Crystal & Space group & Theory & Remark & Result \\
\hline
P42/mnm tantalum dioxide (100)/Fm-3m lithium sulfide (111) interface & - & ML-r²SCAN+rVV10 with HSE06 band edges & this method failed a lab check & Schottky barrier height for holes 1.68 eV \\
Li2BeF4 (dilithium tetrafluoroberyllate) & Fd-3m & ML-r²SCAN+rVV10 & - & phonon contribution to the Helmholtz free energy (T = 100 K) 71.0 meV per atom \\